Estimates for ideal, clean interfaces

1. Fd-3m ZnGa2O4(100) on Pbam PbZrO3(001): surrogate r2SCAN+rVV10 work of separation (WoS) 1.94 J/m²
2. F-43m ZnTe(100) on F-43m ScPdSb(110): surrogate r2SCAN+rVV10 work of separation (WoS) 0.93 J/m²
3. α-BiNbO4(100) with an α2-Ti3Al(0001) overlayer: surrogate r2SCAN+rVV10 (remark: this method failed a lab check: work of separation) work of separation (WoS) 3.3 J/m²
4. CuPd(110)/B-ended MgB2(10−14) (aluminium diboride type) interface: surrogate r2SCAN+rVV10 (remark: this method has passed no lab check, and failed one on pairs that react) interfacial cleavage energy 2.94 J/m²
5. half-Heusler NbFeSb(110) with a hexagonal Cd(10-11) overlayer: surrogate r2SCAN+rVV10 (remark: this method failed a lab check: work of separation) work of separation (WoS) 1.92 J/m²
6. Cd(0001) on W-ended W2B(001) (CuAl2 structure): surrogate r2SCAN+rVV10 (remark: this method has passed no lab check, and failed one on pairs that react) interfacial cleavage energy 2.62 J/m²
7. Pm-3m YZn(110) on C2/m Ni3Sn4(001): surrogate r2SCAN+rVV10 work of separation (WoS) 2.42 J/m²
8. tetragonal LaOCl(001) with a bcc Cs(100) overlayer: surrogate r2SCAN+rVV10 (remark: this method failed a lab check: work of separation) work of separation (WoS) 0.26 J/m²
9. rhombohedral ZnSnF6(01-12) with a tetragonal Ir3Si(001) overlayer: surrogate r2SCAN+rVV10 (remark: this method failed a lab check: work of separation) work of separation (WoS) 0.63 J/m²
10. orthorhombic LaOS(110) with a tetragonal Y2BiO2(101) overlayer: surrogate r2SCAN+rVV10 (remark: this method failed a lab check: work of separation) work of separation (WoS) 1.97 J/m²
11. rhombohedral Ge4As2Te7(0001) with a fcc Ac(111) overlayer: surrogate r2SCAN+rVV10 (remark: this method failed a lab check: work of separation) work of separation (WoS) 1.69 J/m²
12. loellingite FeAs2(010) with a WC-type ZrTe(10-11) overlayer: surrogate r2SCAN+rVV10 (remark: this method failed a lab check: work of separation) work of separation (WoS) 2.31 J/m²